In place of calculations or measurements, all entries below give a machine-learned model's estimate of what the named method would yield. Some random noise has been added.

Our ML-predicted r2SCAN estimate of the relaxed work of adhesion for a film of Ag(111) on Ca-ended CaTiO3(010) (orthorhombic perovskite structure) with Si at a dose of 4.3e14 cm^-2 at the interface (remark: not checked against measurements) is about 1.05 J/m².
Method: ML-predicted r2SCAN; property: interface segregation energy (lowest-energy interface site minus semiconductor bulk site); structure: the F_i defect at the boundary between Si(001) and a film of amorphous Al0.6Ti0.4O1.7 (remark: an idealized interface; a learned potential made the glass); value: -2.3 eV.
Estimated segregation energy for the Li_i defect located at the Si(001)/amorphous Y0.8Al0.2O1.5 boundary (remark: an idealized interface; a learned potential made the glass) (ML-predicted r2SCAN): -1.5 eV.
Checked the ML-predicted HSE06 defect-defect binding energy for a defect pair in rutile GeO2 with Ni substituting for Ge next to Se on the O sublattice (remark: all defects neutral) and got 1.79 eV.
What does ML-predicted HSE06 give for the neutral complex binding energy of a single Br atom replacing Ge immediately neighbouring the Nb interstitial in SiGe? about 2.4 eV.
